Rough figures, taken from calculations and perturbed at random

- orthorhombic Si2N2O (Cmc21), P dopant on a Si site adjacent to a P dopant on a Si site (P_Si–P_Si): approximate HSE06 pair binding energy (energy released on pairing) for P_Si⁻¹ + P_Si⁻¹ ⇌ (P_Si–P_Si)⁻² 0.16 eV
- diamond (C), substitutional Al adjacent to substitutional B (Al_C–B_C): approximate HSE06 trap depth Ec − Et (0/-1) 2.94 eV